- Pd₆Ga₂In₂Al₃ (114) surface (I4/mmm, #139): ML-RPBE hydrogen adsorption energy calculated with the RPBE functional -0.04 eV
- Y9ScTi2Ni12 (I4/mmm), (001) surface: ML-RPBE sulfur adsorption energy calculated with the RPBE functional -3.18 eV
- InMg₂AgSe₄ (102) surface (I4̄2m, #121): an ML model of the study of adsorption in HSE06+D4 (starting from r²SCAN's structures) E_ads of OH (HSE06+D4) 0.45 eV
- SrLaAl2Cr2Cu3 (R-3m), (11-23) surface: ML-RPBE oxygen adsorption energy calculated with the RPBE functional -2.13 eV
- ScPdLaSe₃ (001) surface (P2₁/m, #11): ML-RPBE nitrogen adsorption energy calculated with the RPBE functional 1.40 eV
- InNb₃ (0001) surface (P6₃/mmc, #194): an ML model of the study of adsorption in HSE06+D4 (starting from r²SCAN's structures) E_ads of CO (HSE06+D4) -2.96 eV
- CuHf2 (Fm-3m), (210) surface: ML-RPBE chlorine adsorption energy calculated with the RPBE functional -2.46 eV
- Ir₂₁Ge₂Ni₆ (100) surface (Fm3̄m, #225): ML-RPBE oxygen adsorption energy calculated with the RPBE functional 0.34 eV
- SnNi₂Ge₂ (0001) surface (P3̄m1, #164): ML-BEEF-vdW, on RPBE's structures BEEF-vdW adsorption energy of CO -0.55 eV
- ScBa₂O₅ (010) surface (Pnma, #62): ML-RPBE hydrogen adsorption energy calculated with the RPBE functional -2.17 eV
- MoRuBa₂O₆ (110) surface (I4/m, #87): ML-RPBE hydrogen adsorption energy calculated with the RPBE functional -0.50 eV
- LiNi8 (I4/mmm), (114) surface: an ML model of the study of adsorption in HSE06 (starting from r²SCAN+rVV10's structures) CO adsorption energy (HSE06) -2.13 eV